Machine-learned estimates follow: all values approximate what the named method would give, and none is a calculation or measurement. Some random noise has been added.

If surrogate r2SCAN is used for a single Ni interstitial at the interface of Si(001) with an overlayer of HfN (remark: an idealized interface), the resulting segregation energy (best interface site versus semiconductor bulk, negative values favour pile-up) is -1.2 eV.
In the surrogate r2SCAN description of Ga on a host lattice site in the interfacial region of Cd/Ge(001) (remark: an idealized interface), the interfacial dopant segregation energy is -0.13 eV.
The surrogate r2SCAN data give the segregation energy per dopant atom for interstitial Co at the plane of contact between Ni₃Si and Ge(110) (remark: an idealized interface) as about -1.7 eV.
Note that the surrogate r2SCAN segregation energy for a single Al interstitial at the junction of amorphous SrO and SiGe(001) (remark: an idealized interface; a learned potential made the glass) is about -3.6 eV.
[surrogate r2SCAN] The dopant segregation energy (best interface site relative to the semiconductor interior, negative if the interface is preferred) for substitutional B at the boundary between Si(001) and a film of RhSn₂ (remark: an idealized interface) is about -1.4 eV.
The surrogate r2SCAN segregation energy per dopant atom for C at an interstitial site at the interface of VGe₂ on Si(111) (remark: an idealized interface) is -2.3 eV.
The surrogate r2SCAN result for the segregation energy per dopant atom of MoAl₅ on Si(111) with an interstitial C atom at the interface (remark: an idealized interface) is about -3.35 eV.
